Surrogate-model predictions

| Formula | Method | Remark | Work of separation [J/m2] |
|---|---|---|---|
| film of tetragonal BaSrTi₂O₆(110) [perovskite (100)] on tetragonal MgH₂(101) | estimated r²SCAN+rVV10 | - | 1.2 |
| film of hexagonal Ti₂AlC(0001) on tetragonal K₂PdCl₄(100) | estimated r²SCAN+rVV10 | this method failed a lab check: work of separation | 2.7 |
| film of cubic PbSe(100) on orthorhombic P(010) | estimated r²SCAN+rVV10 | - | 0.4 |
| film of tetragonal TaP(001) on cubic PbS(100) | estimated r²SCAN+rVV10 | this method failed a lab check: work of separation | 3.1 |
| film of hexagonal YCu₅(101̄0) on hexagonal CrSb(0001) | estimated r²SCAN+rVV10 | - | 2.4 |
| film of cubic La(111) on orthorhombic MgSiN₂(100) | estimated r²SCAN+rVV10 | this method failed a lab check: work of separation | 2.3 |
| Al-terminated Ti₂AlC(0001) (211 MAX type) covered by Re(0001) | estimated r²SCAN+rVV10 | this method has passed no lab check, and failed one on pairs that react | 4.2 |
| P42/mnm SnO2(100) on I41/amd ScVO4(101) | estimated r²SCAN+rVV10 | - | 0.8 |
| film of rhombohedral Zr₃O(101̄1) on cubic ScPt₃(100) | estimated r²SCAN+rVV10 | - | 4.8 |
| film of cubic TaIr₃(100) on rhombohedral SmSI(0001) | estimated r²SCAN+rVV10 | this method failed a lab check: work of separation | 0.9 |
| P-3m1 CaO2H2(0001) on R-3m B6P(0001) | estimated r²SCAN+rVV10 | - | 0.3 |
| film of β-W(100) on fluorite ThO₂(111) | estimated r²SCAN+rVV10 | this method failed a lab check: work of separation | 2 |